# Learned estimates of DFT results (not calculations)

According to ML-r2SCAN, ordered SbTe₀.₂₅S₀.₇₅ in Pm3̄m has an energy of formation of -0.02 eV/atom. According to ML-PBEsol, Ta₂PdTe₄ in P3̄m1 has a predicted band gap of 0.00 eV. According to ML-r2SCAN, C₁₀H₆O₄ in Fdd2 has a hole mass of 5.7 m_e. According to ML-r2SCAN+rVV10 with HSE06 band edges, Mn substituting for Fe (MnFe) in CuFeSiS₄ in I4̄ (growth conditions most conducive to defect formation) (remark: further charges may be stable) has a formation energy with Fermi level in mid gap of 0.35 eV.